ML estimates for known or invented materials

Calculations on Ti2Pd3 on GaN(0001) with ML-r²SCAN with HSE06 band edges (remark: this method failed a lab check) yield an electron barrier of 0.6 eV. With ML-hybrid DFT (HSE06), we obtain for oxygen substituting for tellurium in magnesium ditelluride [No. 205] (remark: further charges may be stable) a transition level above valence band (+1/0) of 0.1 eV. Calculations on amorphous SiO2/HfO2 with an oxide layer of 75% Nb and 25% Na with ML-DFT (r2SCAN) (remark: a learned potential made the glass; this method failed a lab check; the HfO2 is largely crystalline) yield a threshold shift of -0.65 V. Calculations on the (11-20) surface of LiI [P63mc] with ML-DFT (r2SCAN) yield a surface energy of 0.2 J/m2. With ML-r²SCAN+rVV10, we obtain for a (10-12)-oriented TcLaGe3 surface [No. 194] a work function of 4.1 eV. Calculations on KSrScBr6 [P-31c] (temperature: 300) with ML-DFT (r2SCAN) yield a mean lattice thermal conductivity with one isotope of each element at 300 K by the Boltzmann equation in r2SCAN of 0.4 W/(m K). With ML-r²SCAN+rVV10 with HSE06 band edges, we obtain for fluorine substituting for sulfur in InAgTeS [No. 9] (at the defect's most favorable μ limit) (remark: further charges may be stable) a formation energy with Fermi level in mid gap of 1.2 eV. Calculations on the cubic gallium phosphide (110)/orthorhombic calcium orthostannate (010) interface with ML-r²SCAN+rVV10 with HSE06 band edges yield a valence offset (film less substrate) of 2.4 eV. Calculations on Sr0.5Pb0.5Sn0.75Ti0.25O3/BiAlO3 on KTaO3(001) with an ML model of a dielectric-dependent hybrid+SOC (remark: this method failed a lab check) yield an electron barrier from the first layer into the second of -1.4 eV. With ML-r²SCAN+rVV10, we obtain for ordered Ga2Te1.5Se1.5 [No. 8] a predicted band gap of 1.2 eV. With ML-DFT (r2SCAN), we obtain for In2ZnLaRh2Zr3 [No. 38] a bulk modulus of 112 GPa. With ML-hybrid DFT (HSE06), we obtain for Zr2CaRbF11 [No. 12] an electronic permittivity of 2.1.